Estimates from a network trained on simulations for real and hypothetical materials.

Compound & Symmetry & System & Functional & Activation energy for migration [eV] \\
\hline
Sr2HgS3 & Pnma & Hg migration by the interstitial mechanism, charge: 2, path: the easiest & ML-r2SCAN on a learned potential's paths & 0.4 \\
Ag4 Eu2 Na1 & Immm, no. 71 & silver vacancy diffusion, path: the easiest & ML-r2SCAN on a learned potential's paths & 0.5 \\
Na2 Pu1 S3 & C2/m, no. 12 & plutonium vacancy diffusion, ion charge: 1, path: the easiest & ML-HSE06 on a learned potential's paths & 1.6 \\
S1 Zn1 & F-43m, no. 216 & zinc vacancy diffusion, ion charge: 2, path: the easiest & ML-r2SCAN+rVV10 on a learned potential's paths & 1.2 \\
C16H11BrO & Pc & C migration by the interstitial mechanism, charge: 3, path: the easiest & ML-HSE06 on a learned potential's paths & 0.8 \\
Al1 Fe1 La3 S7 & P63, no. 173 & sulfur vacancy diffusion, ion charge: -2, path: the easiest & ML-r2SCAN on a learned potential's paths & 0.9 \\
Nb5 Si3 & I4/mcm, no. 140 & niobium vacancy diffusion, path: the easiest & ML-r2SCAN on a learned potential's paths & 1.2 \\
O7 Th1 V2 & Pmmn, no. 59 & oxygen vacancy diffusion, ion charge: -2, path: the easiest & ML-r2SCAN on a learned potential's paths & 0.5 \\